Surrogate-model predictions

* diamond cubic Si (Fd-3m), interstitial Cl next to interstitial Cu: ML-HSE06 binding energy (positive if they attract) (Cl_i(0) + Cu_i(0) → Cl_i–Cu_i(0)) 0.88 eV
* monoclinic HfO2, nearest-neighbor pair of an extra, interstitial Li atom and a F_O substitution: ML-HSE06 (remark: shallow levels aren't counted) thermodynamic 0/-2 level above the valence band 5.61 eV
* hexagonal BN, nearest-neighbor pair of oxygen in place of one nitrogen atom and barium at a boron site: ML-predicted HSE06 (remark: shallow levels aren't counted) 0/-1 level, VBM-referenced 5.27 eV
* sinoite (Si2N2O), substitutional carbon on the nitrogen sublattice next to interstitial lithium: ML-HSE06 complex binding energy, C_N(-1) + Li_i(+1) → C_N–Li_i(0) 1.33 eV
* monoclinic ZrO2 (P21/c), Li substituting for Zr immediately neighbouring the Ba_Zr substitutional defect: ML-predicted HSE06 pair binding energy at total charge -1 2.19 eV
* diamond, one Al atom in place of a host C atom in the first coordination shell of an extra Na atom between lattice sites: ML-estimated HSE06 (remark: shallow levels aren't counted) ε(+1/0) − E_V 0.4 eV
* zinc-blende GaP, As substituting for Ga next to the C_P substitutional defect: surrogate HSE06 defect-pair binding energy for As_Ga(+1) + C_P(-1) → As_Ga–C_P(0) 0.64 eV
* 4H-SiC (P63mc), nearest-neighbour pair of Si at a site normally held by C and one Sn atom in place of a host Si atom: ML-estimated HSE06 (remark: shallow levels aren't counted) position of the +1/0 level above the VBM 0.58 eV